{"compound": "Si0.59375Ge0.40625/GaAs on Si0.75Ge0.25(001)", "method": "ML-HSE06 with spin–orbit coupling", "remark": "this method failed a lab check", "valence-band edge of Si0.59375Ge0.40625 above that of GaAs [eV]": -0.08}
{"compound": "GaAs0.5P0.5/In0.375Al0.625As0.5P0.5 on MgS0.75Te0.25(001)", "method": "ML-HSE06 with spin–orbit coupling", "remark": "this method failed a lab check", "valence-band edge of GaAs0.5P0.5 above that of In0.375Al0.625As0.5P0.5 [eV]": 0.47}
{"compound": "In0.9375Ga0.0625As0.1875P0.8125–InP1−xSbx (x = 0.3125) heterointerface grown on In0.25Al0.75Sb(001)", "method": "ML-HSE06 with spin–orbit coupling", "remark": "this method failed a lab check", "valence-band edge of In0.9375Ga0.0625As0.1875P0.8125 above that of InP0.6875Sb0.3125 [eV]": -0.21}
{"compound": "In0.5Ga0.5As0.9375Sb0.0625–GaAs1−xSbx (x = 0.8125) heterointerface grown on InAs(001)", "method": "ML-HSE06 with spin–orbit coupling", "remark": "this method failed a lab check", "valence-band edge of In0.5Ga0.5As0.9375Sb0.0625 above that of GaAs0.1875Sb0.8125 [eV]": -0.32}
{"compound": "InxGa1−xAs (x = 0.1875)–gallium arsenide heterointerface grown on In0.1875Ga0.8125As(110)", "method": "ML-HSE06 with spin–orbit coupling", "remark": "this method failed a lab check", "valence-band edge of In0.1875Ga0.8125As above that of GaAs [eV]": -0.02}
{"compound": "InxGa1−xAs (x = 0.875)–In0.125Ga0.875As0.625Sb0.375 heterointerface grown on InP(001)", "method": "ML-HSE06 with spin–orbit coupling", "remark": "this method failed a lab check", "valence-band edge of In0.875Ga0.125As above that of In0.125Ga0.875As0.625Sb0.375 [eV]": -0.23}
{"compound": "In0.125Al0.3125Ga0.5625N–InxAl1−xN (x = 0.1875) heterointerface grown on AlN(0001)", "method": "ML-HSE06 with spin–orbit coupling", "remark": "this method failed a lab check", "valence-band edge of In0.125Al0.3125Ga0.5625N above that of In0.1875Al0.8125N [eV]": 0.26}
{"compound": "silicon–gallium arsenide heterointerface grown on GaAs(110)", "method": "ML-HSE06 with spin–orbit coupling", "remark": "this method failed a lab check", "valence-band edge of Si above that of GaAs [eV]": -0.06}